# Learned estimates of DFT results (not simulated directly)

ML-r²SCAN+rVV10 predicts that Na(110) on a ZnWO4(010) substrate (remark: this method failed a lab check) has a work of interfacial separation per unit area of 0.86 J/m2. ML-r²SCAN+rVV10 gives CuPd(110) on a MgAl2O4(001) substrate (remark: this method failed a lab check) a work of interfacial separation per unit area of 0.95 J/m2. ML-r²SCAN+rVV10 predicts that Fe(110) on a NaF(001) substrate (remark: this method failed a lab check) has a work of interfacial separation per unit area of 0.43 J/m2. ML-r²SCAN+rVV10 predicts that Pd(001) on a K-terminated KMgF3(001) substrate (remark: this method failed a lab check) has a work of interfacial separation per unit area of 0.43 J/m2.